Estimated by a model fitted to DFT

ML-r2SCAN+rVV10 predicts that cubic YPd$_3$(110) grown on orthorhombic SrGd$_2$O$_4$(001) (remark: this method failed a lab check: work of separation) has a work of separation W$_{sep}$ of 1.45 J m⁻². ML-r2SCAN+rVV10 gives Ce(001) on top of Ta$_3$N$_5$(110) (remark: this method failed its lab check) a work of separation W$_{sep}$ of 2.47 J m⁻². ML-r2SCAN+rVV10 predicts that hexagonal MoS$_2$(0001) grown on SiC(111)B (F$\bar{4}$3m) has a work of separation W$_{sep}$ of 0.71 J m⁻². ML-r2SCAN+rVV10 predicts that rock-salt TbAs(100) grown on hexagonal PtSn(10$\bar{1}$0) has a work of separation W$_{sep}$ of 1.16 J m⁻². ML-r2SCAN+rVV10 gives cubic Ba$_3$SnO(110) grown on rhombohedral SrCN$_2$(01$\bar{1}$2) (remark: this method failed a lab check: work of separation) a work of separation W$_{sep}$ of 0.65 J m⁻². ML-r2SCAN+rVV10 gives Pm-3m CoAl(110) on Pm-3m ScPd3(110) a work of separation W$_{sep}$ of 3.94 J m⁻². ML-r2SCAN+rVV10 predicts that orthorhombic NiSi(001) grown on trigonal Ta$_2$C(0001) has a work of separation W$_{sep}$ of 4.48 J m⁻². ML-r2SCAN+rVV10 gives α-Al(110) grown on orthorhombic Cr$_3$C$_2$(100) a work of separation W$_{sep}$ of 4.04 J m⁻². ML-r2SCAN+rVV10 predicts that hexagonal LiPd(10$\bar{1}$0) grown on cubic CeO$_2$(111) (remark: this method failed a lab check: work of separation) has a work of separation W$_{sep}$ of 1.5 J m⁻². ML-r2SCAN+rVV10 gives P-3m1 TiTe2(0001) on R-3m RbLuO2(10-14) (remark: this method failed a lab check: work of separation) a work of separation W$_{sep}$ of 0.46 J m⁻². ML-r2SCAN+rVV10 predicts that V(110) on top of V-terminated VB$_2$(0001) (remark: this method has passed no lab check, and failed one on pairs that react) has a work of separation W$_{sep}$ of 5.48 J m⁻². ML-r2SCAN+rVV10 predicts that Im-3m Fe(111) on R-3m KErS2(0001) (remark: this method failed a lab check: work of separation) has a work of separation W$_{sep}$ of 0.25 J m⁻². ML-r2SCAN+rVV10 gives tetragonal MoSi$_2$(110) grown on γ′-Cu$_3$Al(100) a work of separation W$_{sep}$ of 3.46 J m⁻². ML-r2SCAN+rVV10 gives cubic LaPt$_2$(111) grown on α-Ti$_3$AlC$_2$(0001) a work of separation W$_{sep}$ of 3.44 J m⁻². ML-r2SCAN+rVV10 gives monoclinic Nb$_2$Se(001) grown on cubic CoAl(111) a work of separation W$_{sep}$ of 2.51 J m⁻². ML-r2SCAN+rVV10 predicts that cubic Cu$_3$Au(100) grown on fcc Rh(100) has a work of separation W$_{sep}$ of 5.04 J m⁻². ML-r2SCAN+rVV10 gives orthorhombic Ba$_2$ZnAs$_2$(010) grown on SnSe(010) (Cmcm) a work of separation W$_{sep}$ of 0.62 J m⁻². ML-r2SCAN+rVV10 predicts that P-421m BaSe3(100) on R-3m RbLaSe2(11-20) has a work of separation W$_{sep}$ of 0.48 J m⁻². ML-r2SCAN+rVV10 gives Ca(111) on top of BaF$_2$(110) (remark: this method failed a lab check: a work of adhesion's change between two substrates) a work of separation W$_{sep}$ of 0.62 J m⁻². ML-r2SCAN+rVV10 gives TiSi$_2$(010) (Fddd) grown on α-Al(111) a work of separation W$_{sep}$ of 2.55 J m⁻². ML-r2SCAN+rVV10 predicts that rutile IrO$_2$(110) grown on tetragonal NbP(101) has a work of separation W$_{sep}$ of 3.19 J m⁻². ML-r2SCAN+rVV10 predicts that C2/m Nb6C5(11-1) on P63/mmc Ta4AlC3(0001) has a work of separation W$_{sep}$ of 3.97 J m⁻². ML-r2SCAN+rVV10 gives Fm-3m Pd(110) on I4/mmm Sr3Ti2O7(001) (remark: this method failed a lab check: work of separation) a work of separation W$_{sep}$ of 1.65 J m⁻². ML-r2SCAN+rVV10 gives RuAl(110) on top of GaN(11$\bar{2}$0) (remark: this method failed its lab check) a work of separation W$_{sep}$ of 2.36 J m⁻². ML-r2SCAN+rVV10 gives cubic HfRu(110) grown on hexagonal YGa$_2$(0001) a work of separation W$_{sep}$ of 3.12 J m⁻². ML-r2SCAN+rVV10 gives rhombohedral ZnPdF$_6$(01$\bar{1}$2) grown on hexagonal LiO(11$\bar{2}$0) a work of separation W$_{sep}$ of 1.83 J m⁻². ML-r2SCAN+rVV10 predicts that Fm-3m Pb(111) on I-42d MgSiAs2(001) (remark: this method failed a lab check: work of separation) has a work of separation W$_{sep}$ of 0.92 J m⁻². ML-r2SCAN+rVV10 predicts that tetragonal Nb$_4$O$_5$(100) grown on trigonal NiTe$_2$(0001) has a work of separation W$_{sep}$ of 2.02 J m⁻². ML-r2SCAN+rVV10 gives orthorhombic AuSn$_4$(001) grown on fluorite-type PtIn$_2$(111) a work of separation W$_{sep}$ of 1.23 J m⁻². ML-r2SCAN+rVV10 predicts that cubic LaCd(110) grown on orthorhombic ScSi(010) has a work of separation W$_{sep}$ of 1.72 J m⁻². ML-r2SCAN+rVV10 predicts that I4/mmm HfH2(101) on I4/mcm CuAl2(211) has a work of separation W$_{sep}$ of 2.18 J m⁻². ML-r2SCAN+rVV10 predicts that orthorhombic LaRh(010) grown on hexagonal Ti(0001) has a work of separation W$_{sep}$ of 2.78 J m⁻².